Rough figures, taken from calculations and perturbed at random

approximate HSE06 run on θ-Al2O3 [C2/m], Ga on Al's site next to interstitial H finished: E_bind (Fermi level at the conduction band minimum, positive means attraction) = -0.07 eV
approximate HSE06 run on gallium phosphide, oxygen on the phosphorus site neighboring oxygen on the phosphorus site (remark: the host may rearrange around O_P–O_P(0)) finished: (0/-2) transition level above the valence band = 1.97 eV
approximate HSE06 run on gallium nitride, boron on the gallium site neighboring a nitrogen interstitial finished: E_bind (B_{Ga}× + Nᵢ× → (B_{Ga}–Nᵢ)×, positive means attraction) = 1.62 eV
approximate HSE06 run on wurtzite AlN [P63mc], B on Al's site next to Si on Al's site finished: E_bind (B_{Al}× + Si_{Al}• + e⁻ → (B_{Al}–Si_{Al})×, positive means attraction) = 0.53 eV